Machine-learning estimates, not calculations

We ran estimated HSE on Al_Sn–Cl_i in rutile SnO2 and found that its complex binding energy for neutral defects (> 0 is attractive) is 3.18 eV.
We ran ML-estimated HSE on La_Hf–P_Hf in HfO2 [Pca21] and found that its complex binding energy for La_Hf (q = -1) + P_Hf (q = -1) -> (La_Hf-P_Hf) (q = -2) (> 0 is attractive) is 0.28 eV.
When Mg on Hf's site next to interstitial K in HfSiO4 [I41/amd] is calculated with estimated HSE, the complex binding energy for Mg_Hf (q = -2) + K_i (q = -1) -> (Mg_Hf-K_i) (q = -3) (> 0 is attractive) is -0.17 eV.
When Ta_Si–Fe_i in zinc-blende SiC is calculated with ML-HSE, the complex binding energy for Ta_Si (q = +1) + Fe_i (q = 0) -> (Ta_Si-Fe_i) (q = +1) (> 0 is attractive) is 0.44 eV.
When H_i–Na_i in GaAs is calculated with ML-estimated HSE, the complex binding energy for H_i (q = -1) + Na_i (q = +1) -> (H_i-Na_i) (q = 0) (> 0 is attractive) is 0.73 eV.
We ran surrogate HSE on Sn on Al's site next to a vacancy of Al in α-Al2O3 [R-3c] and found that its complex binding energy for E_F at the VBM (> 0 is attractive) is -0.48 eV.
We ran ML-HSE on P_Si–Pd_Si in Si and found that its complex binding energy for P_Si (q = +1) + Pd_Si (q = -1) + e⁻ -> (P_Si-Pd_Si) (q = -1) (> 0 is attractive) is 0.98 eV.
When Nb on C's site next to O on C's site in C [Fd-3m] is calculated with ML-predicted HSE, the complex binding energy for E_F at the VBM (> 0 is attractive) is 1.5 eV.
When Be_Y–Zr_Y in cubic Y2O3 is calculated with surrogate HSE, the complex binding energy for E_F at midgap (> 0 is attractive) is 0.52 eV.
We ran ML-estimated HSE on Ge_In–Cr_i in c-In2O3 and found that its complex binding energy for neutral defects (> 0 is attractive) is 0.43 eV.
When C on Ti's site next to Ta on Ti's site in rutile TiO2 [P42/mnm] is calculated with surrogate HSE, the complex binding energy for C_Ti (q = 0) + Ta_Ti (q = +1) -> (C_Ti-Ta_Ti) (q = +1) (> 0 is attractive) is 0.23 eV.
We ran ML-HSE on Cd_Ti–Na_Sr in tetragonal SrTiO3 [I4/mcm] and found that its complex binding energy for neutral defects (> 0 is attractive) is 0.32 eV.
When C_As–F_i in c-BAs is calculated with ML-HSE, the complex binding energy for neutral defects (> 0 is attractive) is 2.34 eV.
When S on N's site next to interstitial K in beta-Si3N4 [P63/m] is calculated with estimated HSE, the complex binding energy for S_N (q = -1) + K_i (q = -1) -> (S_N-K_i) (q = -2) (> 0 is attractive) is 1.31 eV.
When Hf_Ga–Co_i in GaN is calculated with ML-predicted HSE, the complex binding energy for Hf_Ga (q = +1) + Co_i (q = +1) + e⁻ -> (Hf_Ga-Co_i) (q = +1) (> 0 is attractive) is -0.24 eV.
We ran surrogate HSE on Ge_Al–Mn_i in AlN and found that its complex binding energy for E_F at midgap (> 0 is attractive) is -0.24 eV.
When Ba_Zr–Sn_Zr in m-ZrO2 is calculated with ML-predicted HSE, the complex binding energy for Ba_Zr (q = +1) + Sn_Zr (q = 0) -> (Ba_Zr-Sn_Zr) (q = +1) (> 0 is attractive) is 0.65 eV.
When Ga_Mo–Cu_i in 2H-MoS2 [P63/mmc] is calculated with estimated HSE, the complex binding energy for E_F at the VBM (> 0 is attractive) is 0.6 eV.
We ran ML-HSE on In_O–Te_O in InGaZnO4 [P2/m] (ordered alloy structure) and found that its complex binding energy for E_F at the VBM (> 0 is attractive) is -1.75 eV.
We ran estimated HSE on Ga on O's site next to interstitial Na in α-SnO [P4/nmm] and found that its complex binding energy for Ga_O (q = -1) + Na_i (q = +1) -> (Ga_O-Na_i) (q = 0) (> 0 is attractive) is 0.54 eV.
When Hf on Ga's site next to interstitial Co in zinc-blende GaSb [F-43m] is calculated with ML-HSE, the complex binding energy for Hf_Ga (q = +1) + Co_i (q = +1) + 2 e⁻ -> (Hf_Ga-Co_i) (q = 0) (> 0 is attractive) is 0.09 eV.
We ran ML-estimated HSE on C on Mg's site next to interstitial Cr in MgO [Fm-3m] and found that its complex binding energy for C_Mg (q = 0) + Cr_i (q = +1) -> (C_Mg-Cr_i) (q = +1) (> 0 is attractive) is 2.42 eV.
We ran surrogate HSE on Al_Zr–N_i in HfZrO4 [Pc] (ordered alloy structure) and found that its complex binding energy for Al_Zr (q = -1) + N_i (q = +3) -> (Al_Zr-N_i) (q = +2) (> 0 is attractive) is 2.18 eV.
We ran ML-estimated HSE on Ga_Cd–Sc_Cd in CdTe and found that its complex binding energy for E_F at the VBM (> 0 is attractive) is -0.21 eV.
We ran ML-estimated HSE on La_W–Lu_W in 2H-WSe2 and found that its complex binding energy for La_W (q = -1) + Lu_W (q = -2) -> (La_W-Lu_W) (q = -3) (> 0 is attractive) is -0.4 eV.
We ran ML-predicted HSE on Be_Zn–F_i in ZnO and found that its complex binding energy for Be_Zn (q = 0) + F_i (q = +1) -> (Be_Zn-F_i) (q = +1) (> 0 is attractive) is 0.76 eV.
We ran ML-predicted HSE on I_Te–Sn_Zn in ZnTe and found that its complex binding energy for I_Te (q = +1) + Sn_Zn (q = +2) -> (I_Te-Sn_Zn) (q = +3) (> 0 is attractive) is -0.81 eV.
When As_S–Ta_W in tungstenite (WS2) [P63/mmc] is calculated with ML-HSE, the complex binding energy for E_F at midgap (> 0 is attractive) is -0.6 eV.
We ran ML-predicted HSE on O_Si–P_Si in α-quartz SiO2 and found that its complex binding energy for E_F at the VBM (> 0 is attractive) is -0.99 eV.
We ran ML-HSE on Nb on La's site next to interstitial C in hexagonal La2O3 [P-3m1] and found that its complex binding energy for Nb_La (q = +2) + C_i (q = 0) -> (Nb_La-C_i) (q = +2) (> 0 is attractive) is 1.31 eV.
We ran estimated HSE on a vacancy of Ga next to interstitial N in CuAu-I ordered InGaAs2 [P-4m2] (an ordered alloy) and found that its complex binding energy for V_Ga (q = -1) + N_i (q = +1) -> (V_Ga-N_i) (q = 0) (> 0 is attractive) is 1.73 eV.
When O_Ge–Zn_Ge in Ge is calculated with ML-predicted HSE, the complex binding energy for O_Ge (q = +1) + Zn_Ge (q = -2) -> (O_Ge-Zn_Ge) (q = -1) (> 0 is attractive) is 1.46 eV.